| crystal | symmetry | theory | remark | result |
|---|---|---|---|---|
| amorphous SiO2/HfO2 with an oxide layer of 75% V and 25% W | - | ML-DFT (r2SCAN) | a learned potential made the glass; this method failed a lab check; the HfO2 is largely crystalline | threshold shift -0.221 V |
| 1L-GaS/hafnium(0001) interface | - | ML-r2SCAN+rVV10 with HSE06 band edges | this method failed a lab check | electron barrier 1.67 eV |
| β-Al0.75Ga1.25O3/β-Al1.25Ga0.75O3 on β-Al0.25Ga1.75O3(010) | - | an ML model of a dielectric-dependent hybrid + spin-orbit coupling | this method failed a lab check | electron barrier from the first layer into the second 0.52 eV |
| La2TaZn intermetallic | P2_1/m | ML-DFT (r2SCAN) | - | estimated band gap 0.00 eV |